Output of a DFT surrogate (not first-principles results)

According to ML-r²SCAN+rVV10, I4/mmm TiAl3(112) on R-3m Sr3P2O8(01-12), fit 2 (remark: this method failed a lab check) has a work of separation of 0.77 J/m².